All values below are estimates from a machine-learned model of what the named method would give, not calculations or measurements. Some random noise has been added.

In the ML-predicted DFT (r2SCAN) description of the TiN(001)/rutile-structured TiO2(100) junction incorporating carbon at 3.7 atoms per nm² (remark: not checked against measurements), the relaxed separation work is about 0.9 J/m².
In this work, the work of separation (relaxed separated slabs minus the joined interface, per unit area, with the impurity on its preferred side) for the In(101)/LiF(110) interface with 3.7 silicon atoms per square nanometre (remark: not checked against measurements) at the ML-predicted DFT (r2SCAN) level is about 0.34 J/m².
For the relaxed work of separation for an interface holding sulfur at 6.2 atoms per nm² between Ru(0001) and C54-structured TiSi2(010) (remark: not checked against measurements), the ML-predicted DFT (r2SCAN) value is 1.92 J/m².
ML-predicted r2SCAN+rVV10 | Cr(110) bonded to baddeleyite-structured HfO2(-111) with 0.71 ML of titanium in between (remark: this method failed a lab check: a work of adhesion's change between two substrates) | relaxed separation work | 2.5 J/m²
ML-predicted r2SCAN+rVV10 | the Ag(111)-on-W2C(101) interface carrying 3.5e14 sulfur atoms per square centimetre (remark: this method has passed no lab check, and failed one on pairs that react) | separation energy per unit area (after relaxation, impurity kept on the side that minimizes the energy) | 1.2 J/m²
Going by ML-predicted r2SCAN+rVV10, the relaxed separation work (lower of the values for leaving the impurity on the film or on the substrate) for an overlayer of Au(111) on Sr-ended SrVO3(001) with 3.4e14 atoms/cm² of nitrogen at the buried interface (remark: this method has passed no lab check, and failed one on pairs that react) should be about 1.4 J/m².
The table lists the ML-predicted DFT (r2SCAN) work of separation (relaxed separated slabs minus the joined interface, per unit area, with the impurity on its preferred side) for the Cu(001)/Mo2C(111) interface after the addition of hydrogen at a dose of 6.1e14 cm^-2 (remark: not checked against measurements) as 2.1 J/m².
Estimated film-substrate work of separation (including relaxation, with the impurity remaining on the surface where it is more stable) for Ta-ended TaB2(0001) coated with Pb(001), with a sheet density of 4.0e14 chromium atoms per cm² at the boundary (remark: this method has passed no lab check, and failed one on pairs that react) (ML-predicted r2SCAN+rVV10): 2.7 J/m².
Using ML-predicted DFT (r2SCAN), we find that the relaxed separation work (lower of the values for leaving the impurity on the film or on the substrate) for a layer of Ir(001) on a substrate of RuB2(110) with oxygen at an areal density of 13.7 nm^-2 sandwiched between them (remark: not checked against measurements) is 0.31 J/m².
For In(101) deposited over 1.3e15 hydrogen atoms per square centimetre on Si2N2O(010) (remark: not checked against measurements), we find the ML-predicted DFT (r2SCAN) work of separation (relaxed separated slabs minus the joined interface, per unit area, with the impurity on its preferred side) to be 0.12 J/m².
In ML-predicted r2SCAN+rVV10, the relaxed work of separation associated with Rh(111) in contact with LiTaO3(10-10) across an interface containing fluorine impurities at 2.8e14 cm⁻² (remark: this method failed a lab check: a work of adhesion's change between two substrates) is about 1.5 J/m².
The predicted relaxed adhesion energy (work per area to split the interface, minimized over which surface keeps the impurity) for the Ca(111)/TiN(110) stack with 3.0 atoms/nm² of nitrogen between the layers (remark: this method has passed no lab check, and failed one on pairs that react), using ML-predicted r2SCAN+rVV10, is about 2.8 J/m².
With the ML-predicted DFT (r2SCAN) functional, the relaxed separation work (lower of the values for leaving the impurity on the film or on the substrate) for the interface between Bi(0001) and rutile-structured SiO2(110) containing hydrogen at 7.1 atoms per nm² (remark: not checked against measurements) works out to 0.03 J/m².
For the separation energy per unit area (after relaxation, impurity kept on the side that minimizes the energy) of an overlayer of Cd(0001) on tetragonal zirconia-structured ZrO2(101) with nitrogen at 0.33 monolayer coverage at the buried interface (remark: not checked against measurements), ML-predicted DFT (r2SCAN) yields 0.5 J/m².
Next is the Bi(0001)/CoSi2(111) interface after the addition of 1.3e15 atoms/cm² of hydrogen (remark: this method has passed no lab check, and failed one on pairs that react), where ML-predicted r2SCAN+rVV10 puts the separation energy per unit area (after relaxation, impurity kept on the side that minimizes the energy) at 0.3 J/m².
ML-predicted r2SCAN+rVV10 puts the relaxed interfacial work of separation for the Ta(110)-on-HfC(001) interface carrying fluorine at a coverage of 0.43 ML (remark: this method has passed no lab check, and failed one on pairs that react) at about 1.4 J/m².
